Machine-learning estimates, not calculations

[estimated r2SCAN+rVV10] α-Ti₃AlC₂(0001) grown on cubic HoTl(110): work of separation = 3.1 J/m²
[estimated r2SCAN+rVV10] monoclinic TiS₃(101̄) grown on α-CaF₂(111): work of separation = 0.3 J/m²